compound & symmetry & system & functional & remark & result \\
\hline
Mg2(CH2O2N)(BO3) & Ama2 & - & ML-r2SCAN & without LO-TO splitting & ω$_{max}$(Γ) 3734 cm-1 \\
In$_{x}$Al$_{1-x}$P (x = 0.5)/In$_{0.125}$Ga$_{0.875}$As$_{0.125}$Sb$_{0.875}$ (substrate: GaAs(001)) & - & - & ML-HSE06 + spin-orbit coupling & this method failed a lab check & hole barrier from the first layer into the second layer -1.81 eV \\
WNi$_{4}$/GaP(110) stack & - & - & ML-r2SCAN & - & interfacial energy σ 0.57 J m⁻² \\
Zn$_{x}$Cd$_{1-x}$Se (x = 0.4375)/Cd$_{0.25}$Mg$_{0.75}$S$_{0.6875}$Se$_{0.3125}$ (substrate: InP(001)) & - & - & ML-HSE06 + spin-orbit coupling & this method failed a lab check & hole barrier from the first layer into the second layer 0.85 eV \\
VZn2GeN3 & P63mc & - & ML-r2SCAN, quasi-harmonic to first order & - & r2SCAN-calculated average linear thermal expansivity at T = 300 K 7.7 ppm/K \\
Ra$_{4}$EuTl$_{2}$FeO$_{10}$ & #2 & (1$\bar{1}$2) surface plane & ML-r2SCAN+U & - & surface formation energy 0.78 J m⁻² \\
Li$_{8}$PtS$_{6}$ & #148 & - & ML-r2SCAN & - & low-frequency dielectric constant 11.4 \\
amorphous Sm$_{0.7}$P$_{0.3}$O$_{1.8}$ on top of 4H-SiC & - & - & ML-r2SCAN with hybrid band edges & a learned potential made the glass; this method failed a lab check; 4f levels left out & electron barrier from the semiconductor into the insulator 1.45 eV \\
La$_{4}$N$_{2}$O$_{3}$ & #58 & - & ML-HSE06 & - & ε$_{∞}$ 4.97 \\
Mg$_{2}$Ge(111) (Fm$\bar{3}$m) on top of CuInSe$_{2}$(110) (I$\bar{4}$2d) & - & - & ML-r2SCAN+rVV10 with HSE06 band edges & - & hole barrier from the film into the substrate 0.61 eV \\
lanthanum bromide & #149 & (11$\bar{2}$2) surface plane, from the bulk band edges & ML-r2SCAN+rVV10 & - & ionization energy 7.50 eV \\
NiLa & #221 & (100) surface plane & ML-r2SCAN+rVV10 & - & surface formation energy 1.27 J m⁻² \\
LaPt$_{2}$/AlGaSb$_{2}$(001) stack & - & - & ML-r2SCAN & - & interfacial energy σ 0.07 J m⁻² \\
Mg$_{4}$AsPN$_{6}$ & #44 & (132) surface plane, from the bulk band edges & ML-HSE06 & - & ionization energy 5.05 eV \\
RbTmCoS$_{3}$ & #63 & - & ML-HSE06 & - & ε$_{∞}$ 4.76 \\
K$_{2}$CoCl$_{2}$F$_{4}$ & #12 & at a temperature of 300 K & ML-r2SCAN+U & - & isotopically pure κ$_{ph}$ 0.92 W/mK \\